## orthorhombic K12Ba8Cr3RhO24 (space group Cmm2, orthorhombic)
ML-r²SCAN results
heat of formation: -2.15 eV atom⁻¹

## rhombohedral CdPd2Se6 (space group R-3, rhombohedral)
ML-r2SCAN+rVV10 results
G-modulus: 20.0 GPa

## Y2W3O12 (space group Pbcn), Nb on Y's site, in the growth that favours it most
ML-r2SCAN with HSE06 band edges results
remark: further charges may be stable
formation energy with the Fermi level at midgap: 1.06 eV

## rhombohedral LiScSiO4 (space group R3, rhombohedral)
ML-r²SCAN results
remark: without LO-TO splitting
highest-frequency Γ mode without LO–TO splitting: 993 cm⁻¹